{"formula": "rhombohedral MgScAl2InMoW6", "sg": "R-3m", "xc": "ML-r2SCAN", "imaginary part of the interband dielectric function at 1 eV": 37.4}
{"formula": "trigonal LaZn2P2", "sg": "P-3m1", "xc": "ML-r2SCAN", "imaginary part of the interband dielectric function at 1 eV": 4.98}
{"formula": "monoclinic PdAsTe4", "sg": "C2/m", "xc": "ML-r²SCAN+rVV10", "imaginary part of the interband dielectric function at 1 eV": 58}
{"formula": "tetragonal Sr2Ni3AuAs4", "sg": "P-4m2", "xc": "ML-r2SCAN", "imaginary part of the interband dielectric function at 1 eV": 32.5}
{"formula": "tetragonal Sc2CuAuC", "sg": "P4/mmm", "xc": "ML-r2SCAN", "imaginary part of the interband dielectric function at 1 eV": 16.4}
{"formula": "Ba2GeScS4", "sg": "P2/m", "xc": "ML-r²SCAN+rVV10", "imaginary part of the interband dielectric function at 1 eV": 1.40}
{"formula": "tetragonal ordered Ti0.5Hf0.5Mn", "sg": "P4/mmm", "xc": "ML-r2SCAN", "imaginary part of the interband dielectric function at 1 eV": 18.3}
{"formula": "Ru3Ir", "sg": "I4/mmm", "xc": "ML-r2SCAN", "imaginary part of the interband dielectric function at 1 eV": 39.6}
{"formula": "monoclinic HfRh2Pt8", "sg": "C2/m", "xc": "ML-r2SCAN", "imaginary part of the interband dielectric function at 1 eV": 70}
{"formula": "monoclinic La4VNi", "sg": "P21/m", "xc": "ML-r2SCAN", "imaginary part of the interband dielectric function at 1 eV": 48.1}
{"formula": "tetragonal Hf3Ir", "sg": "I-42m", "xc": "ML-r2SCAN", "imaginary part of the interband dielectric function at 1 eV": 46.9}
{"formula": "V2Cr2Ag12Ge2O17", "sg": "P3m1", "xc": "ML-r2SCAN", "imaginary part of the interband dielectric function at 1 eV": 1.55}